# Neural-network predictions for materials that may not exist (not first-principles results)

Calculations on InTi2Te4 in C2/m with ML-r2SCAN+rVV10 yield a permittivity at 633 nm (ε1) of 5.9.
With ML-r2SCAN, we obtain for CrAgAl2 in Pmma a permittivity at 633 nm (ε1) of 2.0.
Calculations on Mo5AgGa4 in P4/mmm with ML-r2SCAN yield a permittivity at 633 nm (ε1) of 4.4.
With ML-r2SCAN, we obtain for Sb6Pt11Rh2Au2 in Immm a permittivity at 633 nm (ε1) of -4.0.
With ML-r2SCAN+U, we obtain for Sr3MnFe8Ru3O27 in P-3m1 a permittivity at 633 nm (ε1) of 7.3.
Calculations on CaZrRuCo3 in R3m with ML-r2SCAN yield a permittivity at 633 nm (ε1) of -2.7.
With ML-r2SCAN, we obtain for Ni2AuIn2 in Pmm2 a permittivity at 633 nm (ε1) of -2.1.
With ML-r2SCAN, we obtain for K15Rb5Ag4Rh8 in P4/nmm a permittivity at 633 nm (ε1) of -0.8.
With ML-r2SCAN, we obtain for Sr2IrMg3 in P63/mmc a permittivity at 633 nm (ε1) of -6.0.
Calculations on CaAu4Cd2 in I4/mmm with ML-r2SCAN yield a permittivity at 633 nm (ε1) of -12.7.
With ML-r2SCAN+rVV10, we obtain for La8As3Si4Se in Cm a permittivity at 633 nm (ε1) of 7.5.
With ML-r2SCAN, we obtain for Y3HfMgPt3 in P-1 a permittivity at 633 nm (ε1) of -3.2.